At the ML-DFT-r2SCAN level, Bi4ZnC2Se in P-6m2 shows a minimum unscreened plasma energy over polarizations of 0.90 eV.